Estimates for ideal, clean interfaces

## Nb$_4$N$_5$(001) deposited on HgCdTe$_2$(100) [zincblende (110)]
surrogate r2SCAN+rVV10 results
remark: this method failed a lab check: work of separation
work of separation: 0.67 J/m²

## Pnma HfSi(210) on Pna21 CdP2(100)
surrogate r2SCAN+rVV10 results
remark: this method failed a lab check: work of separation
work of separation: 1.36 J/m²

## Mo(100) deposited on VTc(111)
surrogate r2SCAN+rVV10 results
work of separation: 5.16 J/m²

## ThNi$_2$(10-11) deposited on NbRh$_3$(100)
surrogate r2SCAN+rVV10 results
work of separation: 4.15 J/m²

## PtCoO$_2$(0001) deposited on RhSi(111)
surrogate r2SCAN+rVV10 results
work of separation: 5.11 J/m²

## Na(111) deposited on V$_3$Sn(111)
surrogate r2SCAN+rVV10 results
work of separation: 1.14 J/m²

## Fm-3m Th(100) on P-6m2 WN(0001)
surrogate r2SCAN+rVV10 results
work of separation: 5.22 J/m²

## W$_2$C(010) deposited on IrF$_3$(01-12)
surrogate r2SCAN+rVV10 results
remark: this method failed a lab check: work of separation
work of separation: 3.21 J/m²